Ta2VRe5Fe [P-3m1] | ML-r²SCAN | shear modulus: 119 GPa
Ca<sub>0.5</sub>Pb<sub>0.5</sub>HfO<sub>3</sub>/SrZrO<sub>3</sub> heterostructure, pseudomorphic on KNbO<sub>3</sub>(001) | an ML model of a dielectric-dependent hybrid+SOC (remark: this method failed a lab check) | band offset VBM(Ca<sub>0.5</sub>Pb<sub>0.5</sub>HfO<sub>3</sub>) − VBM(SrZrO<sub>3</sub>): 1.5 eV
CaGaCrBaO6 [Pc] | ML-HSE06, on the structure from r2SCAN+U | high-frequency relative permittivity: 5.3
SrMg<sub>2</sub>As<sub>2</sub> (0001) (P-3m1)/WC (10-10) (P-6m2) | ML-r2SCAN+rVV10 (remark: this method failed a lab check) | W<sub>sep</sub>: 1.5 J m⁻²